These notes report only estimates from a machine-learned model of what the named methods would give, not calculations or measurements. Some random noise has been added.

ML-predicted r2SCAN+rVV10 work of adhesion (energy per area to part the interface into relaxed surfaces, leaving the impurity where the energy is lower) for Pt(111) on GeO2(110) (rutile structure) with F at 2.8 atoms per nm² trapped beneath the film (remark: this method failed a lab check: a work of adhesion's change between two substrates): about 1.26 J/m2.
In the case of VB(101) (CrB structure) covered first with an amount of H equivalent to 1/3 ML and then with Al(111) (remark: this method has passed no lab check, and failed one on pairs that react), the work of separation (relaxed, with the impurity staying on whichever surface gives the lower energy) from ML-predicted r2SCAN+rVV10 is about 2.5 J/m2.
Result for the Ga(010)/Sr-ended cubic perovskite-type SrVO3(001) interface after the addition of 4.1e14 atoms/cm² of H (remark: not checked against measurements), ML-predicted r2SCAN level, separation energy per unit area (after relaxation, impurity kept on the side that minimizes the energy): 0.54 J/m2.
Based on ML-predicted r2SCAN+rVV10, the relaxed interfacial work of separation for the Mo(110)/TaN(001) (rock salt structure) interface with P at an areal density of 4.2 nm^-2 (remark: this method has passed no lab check, and failed one on pairs that react) is estimated at 2.58 J/m2.
For reference, the ML-predicted r2SCAN interfacial work of separation for the Sb(0001)/B-ended aluminium diboride-type HfB2(0001) boundary decorated with a sheet density of 8.8e14 Zr atoms per cm² (remark: not checked against measurements) is about 2.4 J/m².
We consider the interface between NiAl(110) and CoSi2(111) (fluorite structure) containing 2.0e14 B atoms per square centimetre (remark: not checked against measurements), for which the ML-predicted r2SCAN relaxed interfacial work of separation is about 2.17 J/m2.
For the Sn(100)/AlF3(01-12) (rhombohedral trifluoride structure) stack with a sheet density of 8.3e14 N atoms per cm² between the layers (remark: this method failed a lab check: a work of adhesion's change between two substrates), we find the ML-predicted r2SCAN+rVV10 work of separation to be about 0.1 J/m2.
Evaluating the relaxed interfacial work of separation for Rh(111) on LiF(001) (rock salt structure) with Ti at a coverage of 3/4 ML trapped beneath the film (remark: this method failed a lab check: a work of adhesion's change between two substrates) with ML-predicted r2SCAN+rVV10 gives 0.75 J/m².
ML-predicted r2SCAN interfacial work of separation (both surfaces relaxed, impurity retained by the one that binds it more strongly) for the interface between Cd(0001) and HfC(001) (rock salt structure) containing O at 0.33 monolayer coverage (remark: not checked against measurements): about 1.06 J/m2.
